Estimates, from a fitted model

compound | ML-estimated energy gap [eV]
K2Li11.2Na2.8Zr3O14: 5.5
Ce2CoIrO6 [No. 14]: 0.56
CsRh3Se4Cl2 [No. 14]: 1.3
Cs2In3AuO6 [No. 15]: 2.6
Ag3Bi0.4Sb0.6S3: 1.7
MgNa2SiSe4: 3.3
MnPdO2 [No. 166]: 1.6
Zn0.74Ga0.26O: 3.4